Rough figures, taken from calculations and perturbed at random

Q: What does approximate HSE06 give for a K–C defect pair (Kᵢ–C_Si) in α-quartz SiO₂ (P3₂21) (remark: the host may rearrange around C_Si–K_i(-1))?
A: The transition level above valence band (0/-1) is 6.06 eV.

Q: What does approximate HSE06 give for a Sr–C defect pair (Sr_Zr–C_O) in monoclinic ZrO₂ (P2₁/c)?
A: The transition level above valence band (0/-1) is 2.99 eV.

Task: estimate the approximate HSE06 result for a W–Si defect pair (W_Hf–Si_Hf) in monoclinic HfO₂ (remark: some electrons of Si_Hf–W_Hf(-3) may be the host's own).
Answer: transition level above valence band (-3/-4) 5.76 eV

Q: What does approximate HSE06 give for a vacancy–Ti defect pair (V_Mo–Ti_Mo) in 2H-MoS₂ (remark: Ti_Mo–v_Mo(-3) may not be converged)?
A: The transition level above valence band (-2/-3) is 1.02 eV.

Q: What does approximate HSE06 give for a N–Mg defect pair (N_O–Mg_Al) in rhombohedral LaAlO₃?
A: The transition level above valence band (-1/-2) is 2.38 eV.

Task: estimate the approximate HSE06 result for a Ge atom occupying an Al lattice site (Ge_Al) in alpha-Al₂O₃ (R3̄c) (remark: some electrons of Ge_Al(-3) may be the host's own).
Answer: transition level above valence band (-1/-3) 7.93 eV

Task: estimate the approximate HSE06 result for a F–Cl defect pair (Fᵢ–Cl_C) in 4H-SiC.
Answer: transition level above valence band (+2/+1) 1.97 eV

Q: What does approximate HSE06 give for a vacancy–Li defect pair (V_In–Li_Zn) in monoclinic Ga1 In1 O4 Zn1 (P2/m) (ordered alloy structure) (remark: Li_Zn–v_In(0) can rearrange into a lower defect; the host may rearrange around Li_Zn–v_In(0); the host may rearrange around Li_Zn–v_In(-1); Li_Zn–v_In can rearrange into a lower defect)?
A: The transition level above valence band (0/-1) is 1.2 eV.

Q: What does approximate HSE06 give for a vacancy–B defect pair (V_N–B_Si) in sinoite (Si₂N₂O) (remark: B_Si–v_N can rearrange into a lower defect)?
A: The transition level above valence band (0/-2) is 5.44 eV.

Task: estimate the approximate HSE06 result for a W–La defect pair (W_Hf–La_Zr) in monoclinic ordered Hf₀.₅Zr₀.₅O₂ (Pc) (ordered alloy structure) (remark: some electrons of La_Zr–W_Hf(-4) may be the host's own).
Answer: transition level above valence band (-3/-4) 5.18 eV

Task: estimate the approximate HSE06 result for As on N's site next to Zn on Ga's site in wurtzite GaN (P63mc) (remark: As_N–Zn_Ga can rearrange into a lower defect).
Answer: transition level above valence band (+1/0) 0.65 eV

Task: estimate the approximate HSE06 result for Mg on Si's site next to Si on N's site in beta-Si3N4 (P63/m).
Answer: transition level above valence band (0/-1) 3.25 eV

Q: What does approximate HSE06 give for a Ti–F defect pair (Ti_Mg–F_O) in rocksalt MgO?
A: The transition level above valence band (+2/+1) is 3.78 eV.

Task: estimate the approximate HSE06 result for a Zr–Ca defect pair (Zr_Al–Ca_Al) in wurtzite AlN.
Answer: transition level above valence band (+2/+1) 0.18 eV

Q: What does approximate HSE06 give for a F–vacancy defect pair (Fᵢ–V_Ge) in zincblende Si₀.₅Ge₀.₅ (ordered alloy structure) (remark: v_Ge–F_i can rearrange into a lower defect)?
A: The transition level above valence band (-1/-2) is 1.37 eV.

Task: estimate the approximate HSE06 result for a Cu–Be defect pair (Cu_Ga–Be_Ga) in zincblende GaAs.
Answer: transition level above valence band (0/-1) -0.27 eV

Task: estimate the approximate HSE06 result for an O–B defect pair (O_N–B_N) in h-BN.
Answer: transition level above valence band (+1/0) 1.84 eV

Q: What does approximate HSE06 give for a Hf–C defect pair (Hf_In–C_O) in bixbyite In₂O₃ (Ia3̄) (remark: C_O–Hf_In(+2) has rearranged away from the named sites)?
A: The transition level above valence band (+2/0) is 2.64 eV.

Task: estimate the approximate HSE06 result for a vacancy of Ga next to a vacancy of O in β-Ga2O3 (C2/m) (remark: a lower state of v_Ga–v_O(+2) may be missing; v_Ga–v_O can rearrange into a lower defect).
Answer: transition level above valence band (+2/0) 0.86 eV

Task: estimate the approximate HSE06 result for Ti on Hf's site next to a vacancy of O in HfSiO4 (I41/amd).
Answer: transition level above valence band (+1/0) 3.98 eV